Predictions of a model fitted to DFT for materials that may not exist.

When Ti$_5$SiSb$_3$ in P6$_3$/mcm is calculated with ML-r2SCAN, the shear modulus is 79 GPa.
When HgNi$_3$XeO$_8$ in P2$_1$ is calculated with ML-r2SCAN+U, the shear modulus is 31.4 GPa.
When AgHfO(AsO$_4$) in C2/c is calculated with ML-r2SCAN, the shear modulus is 34.5 GPa.
When cubic gadolinium pyrogermanate is calculated with ML-r2SCAN, the shear modulus is 116 GPa.
When MgBe$_8$As$_6$ in P2/m is calculated with ML-r2SCAN, the shear modulus is 53 GPa.
We ran ML-r2SCAN on Ba4LaGa2Ni7Sn6 in P-42m and found that its shear modulus is 23.4 GPa.
When Cu$_3$Cd$_2$Ga in P4$_1$32 is calculated with ML-r2SCAN, the shear modulus is 50 GPa.
We ran ML-r2SCAN on Y$_7$Ir$_2$Te$_2$ in Imm2 and found that its shear modulus is 32.5 GPa.
We ran ML-r2SCAN on Y$_2$Pt$_4$Ga$_3$Ge in P-4m2 and found that its shear modulus is 30.9 GPa.
When CaBiMgTaO$_6$ in P2$_1$ is calculated with ML-r2SCAN, the shear modulus is 74 GPa.
When In35Ag5Au16 in Fddd is calculated with ML-r2SCAN, the shear modulus is 19.6 GPa.
We ran ML-r2SCAN+rVV10 on Ba$_2$NiZrS$_5$ in Cmc2$_1$ and found that its shear modulus is 25.6 GPa.
We ran ML-r2SCAN on CaRhTiO$_6$ in I-42d and found that its shear modulus is 47.3 GPa.
We ran ML-r2SCAN on YPd6Ge in P4/mmm and found that its shear modulus is 52 GPa.
When Pu$_8$Al$_3$FeO$_{24}$ in P2/m is calculated with ML-r2SCAN+U, the shear modulus is 83 GPa.
When Sr2TbNi2Sn6Au in P4/mmm is calculated with ML-r2SCAN, the shear modulus is 30.8 GPa.